Machine-learning estimates, not calculations

According to surrogate HSE06, a pair made of a Li-for-Si substitution and a Fe-for-Si substitution in low quartz (SiO2) (remark: shallow levels aren't counted) has a transition level ε(-2/-3) measured from the VBM of 4.69 eV. According to ML-predicted HSE06, a pair made of a Sb-for-Zn substitution and an Al-for-Zn substitution in InGaZnO4 [P2/m, No. 10] (an ordered alloy) has a binding energy of the complex for (Al_Zn-Sb_Zn) (q = +4) formed from Al_Zn (q = +1) + Sb_Zn (q = +3) (isolated defects minus complex) of -0.89 eV. According to estimated HSE06, a pair made of Mn at an interstitial site and Ge on a lattice site in diamond cubic Si [Fd-3m, No. 227] has a binding energy of the complex for neutral defects (isolated defects minus complex) of 0.02 eV. At the surrogate HSE06 level, interstitial H next to interstitial vanadium (V, which isn't a vacancy) in wurtzite BeO [P63mc] shows a binding energy of the complex for Fermi energy at the conduction band edge (isolated defects minus complex) of -0.56 eV. At the ML-estimated r²SCAN level, S_i migration in ZrSiO4 [I41/amd, No. 141] (zircon-type, 2+ charge state) shows a migration barrier of 1.38 eV. According to ML-predicted HSE06, a pair made of a P-for-Sc substitution and a N-for-O substitution in C-type Sc2O3 (remark: shallow levels aren't counted) has a transition level ε(-1/-3) measured from the VBM of 5.21 eV. At the ML-HSE06 level, Ta on Hf's site next to W on Hf's site in HfO2 [Pca21] shows a binding energy of the complex for (Ta_Hf-W_Hf) (q = +1) formed from Ta_Hf (q = +1) + W_Hf (q = 0) (isolated defects minus complex) of 0.16 eV. According to ML-predicted HSE06, a pair made of a Si-for-In substitution and a Sc-for-In substitution in bixbyite In2O3 [Ia-3, No. 206] (remark: shallow levels aren't counted) has a transition level ε(+2/+1) measured from the VBM of 0.52 eV.